Estimated by a model fitted to DFT

{"compound": "wurtzite GaN", "system": "N_i-Na_i pair", "method": "estimated HSE06", "binding energy, neutral complex from neutral partners [eV]": 1.82}
{"compound": "wurtzite ZnO", "system": "S on O's site next to interstitial Cl", "method": "ML-estimated HSE06", "E_B (neutral) [eV]": 0.07}
{"compound": "monoclinic HfO2", "space_group": "P21/c", "system": "interstitial Cu next to interstitial N", "method": "estimated HSE06", "binding energy associated with Cu_i(-1) + N_i(-3) → Cu_i–N_i(-4) [eV]": 0.13}
{"compound": "α-Al2O3", "system": "1NN complex of the O_i defect with the Al vacancy", "method": "surrogate HSE06", "pair binding energy for a Fermi level at the conduction band's bottom [eV]": -1.02}
{"compound": "4H-SiC", "system": "Al on C's site next to O on C's site", "method": "estimated HSE06", "defect-pair binding energy for Al_C(0) + O_C(+2) → Al_C–O_C(+2) [eV]": 0.73}
{"compound": "molybdenite (MoS2)", "space_group": "P63/mmc", "system": "complex of substitutional Sb on the Mo sublattice and Si at a Mo site", "method": "ML-estimated HSE06", "pair binding energy at total charge -3 [eV]": -0.67}
{"compound": "diamond cubic Si", "space_group": "Fd-3m", "system": "Mn at an interstitial site immediately neighbouring interstitial Fe", "method": "ML-estimated HSE06", "E_B (neutral) [eV]": 0.57}
{"compound": "cubic diamond (C)", "system": "S_C substitution paired with a manganese atom at an interstitial site", "method": "estimated HSE06", "binding energy of the pair in charge state +4 [eV]": -3.36}
{"compound": "rutile SnO2", "system": "Ta on Sn's site next to Ta on Sn's site", "method": "estimated HSE06", "binding energy with pair and constituents neutral [eV]": -0.21}
{"compound": "hexagonal La2O3", "system": "nearest-neighbour configuration of the Mg_La substitutional defect and a single Hf atom replacing La", "method": "ML-predicted HSE06", "binding energy of the pair in charge state +1 [eV]": 0.29}
{"compound": "BN", "space_group": "F-43m", "system": "single Ti atom replacing B with an extra O atom between lattice sites as its nearest neighbour", "method": "ML-estimated HSE06", "binding energy (positive if they attract) (Ti_B(+1) + O_i(0) → Ti_B–O_i(+1)) [eV]": 1.04}
{"compound": "α-quartz SiO2", "system": "Hf at a site normally held by Si as a nearest neighbour of As at a site normally held by Si", "method": "surrogate HSE06", "binding energy (positive if they attract) (As_Si(+1) + Hf_Si(0) → As_Si–Hf_Si(+1)) [eV]": 0.26}